Surrogate-model predictions (not calculations):

[ML-r²SCAN] Ba24Ca7RhO32 [Pm]: shear modulus μ = 35.5 GPa
[an ML model of a dielectric-dependent hybrid + SOC] lanthanum indate/yttrium scandate interface, strained to LaSc0.5Lu0.5O3 (001) (remark: this method failed a lab check): hole barrier from LaInO3 into YScO3 = 0.07 eV
[ML-r²SCAN] aluminum antimonide (001)/niobium monoxide interface: interfacial energy γ = -0.82 J/m^2
[ML-r²SCAN] NbAg2BO6 [P4mm]: shear modulus μ = 37.5 GPa
[ML-r2SCAN+rVV10] In4PAs3 [P-43m], As_P–P_As double antisite, charge: 0: antisite pair formation energy (nearby sites) = -0.03 eV
[ML-r2SCAN with HSE06 band edges] Ca2Ge7O16 [P-4b2], germanium antisite on the calcium site (remark: further charges may be stable): (+/0) defect level above the top of the valence band = 2.05 eV
[ML-HSE06 + SOC] Al0.375Ga0.625As0.875P0.125/Al0.3125Ga0.6875P0.6875Sb0.3125 interface, strained to AlAs0.25P0.75 (001) (remark: this method failed a lab check): electron barrier from Al0.375Ga0.625As0.875P0.125 into Al0.3125Ga0.6875P0.6875Sb0.3125 = -0.18 eV
[ML-r2SCAN+rVV10 with HSE06 band edges] Rb2Se [Pnma], selenium-site vacancy (remark: further charges may be stable): (0/-) defect level above the top of the valence band = 3.15 eV
[ML-HSE06 + SOC] Si0.71875Ge0.28125/In0.375Ga0.625P on Ge(110) (remark: this method failed a lab check): hole barrier from Si0.71875Ge0.28125 into In0.375Ga0.625P = 0.50 eV
[ML-r2SCAN with HSE06 band edges] zinc oxide (0001)/rhodium germanide interface (remark: this method failed a lab check): Ec − EF at the interface = -0.05 eV
[ML-r²SCAN] Y2Cu3AuGe4 [P-4m2]: formation enthalpy = -0.48 eV per atom
[ML-r2SCAN with HSE06 band edges] 3C-SiC(001)/Sc5Sn3 interface (remark: this method failed a lab check): Ec − EF at the interface = 0.28 eV
[ML-r²SCAN] BeHf6N4 [R-3m]: Drude plasma frequency = 3.35 eV
[ML-r²SCAN] LiZrNiGa [F-43m]: estimated energy band gap = 0.97 eV
[ML-r²SCAN] Yb2VI2 [C2/m], (60-1) face: surface energy γ = 0.28 J/m^2
[ML-r²SCAN] Y3O4I [P-3c1], at T = 300 K: lattice thermal conductivity κ_pure of isotopically pure material = 5.5 W/m-K
[ML-r²SCAN] C11H13NO [P2_1], (001) face: ionisation energy = 5.15 eV
[ML-r2SCAN+rVV10] Cs3H35C29Se4 [P21/c] (remark: without LO-TO splitting): highest optical phonon frequency at Γ = 3191 cm^-1
[ML-r2SCAN+rVV10] Ba(O2)F3 [P-1], (110) face: ionisation energy = 6.90 eV
[ML-r²SCAN] amorphous N77Y18La5 oxynitride with 24% N (remark: a learned potential made the glass): static k value = 9.6
[ML-r²SCAN] Ni5S8 [F-43m], (210) face: E_vac − EF = 5.56 eV
[ML-r²SCAN] CsNaTe [P4/nmm] (remark: without LO-TO splitting): highest optical phonon frequency at Γ = 172 cm^-1
[ML-r²SCAN] Ba6SrYO [P-3m1], Ba_Sr–Sr_Ba double antisite, charge: 0: antisite pair formation energy (nearby sites) = -0.08 eV
[ML-r²SCAN] BiAl3Te6 [C2]: electronic contribution to the dielectric constant from r2SCAN = 8.7
[ML-LDA] Mg3Au2Bi [P4/mmm]: formation enthalpy = -0.41 eV per atom
[ML-GGA-PBEsol] CuCoGe [Pnma]: bulk resistivity at room temperature = 27.1 μΩ cm
[ML-r²SCAN] AlGa2F9 [P321]: formation enthalpy = -3.23 eV per atom
[ML-r²SCAN] glassy In2O3-SnO2-HfO2 (32.6 mol% SnO2 and 12.4 mol% HfO2, balance In2O3) (remark: a learned potential made the glass): static k value = 16.4
[ML-r2SCAN+rVV10 with HSE06 band edges] monolayer WSi2N4 on Zr(0001) (remark: this method failed a lab check): Ec − EF at the interface = 0.41 eV
[ML-r²SCAN] PtCu4Au8 [I4/mmm]: estimated energy band gap = 0.00 eV
[ML-r2SCAN+U] Bi7InGe6O24 [R3], (0001) face, from the bulk band edges: ionisation energy = 5.86 eV
[ML-r²SCAN] glassy P2O5-ZnO-Bi2O3-Ga2O3 (33.3 mol% P2O5, 18.6 mol% Bi2O3 and 3.1 mol% Ga2O3, balance ZnO) (remark: a learned potential made the glass): static k value = 11.8